Properties predicted by machine learning for possibly hypothetical materials (not simulated directly):

| Formula | Symmetry | Method | Centroid of the phonon DOS [cm-1] |
|---|---|---|---|
| Cl1 K3 O1 | No. 194 | ML-r²SCAN+rVV10 | 143 |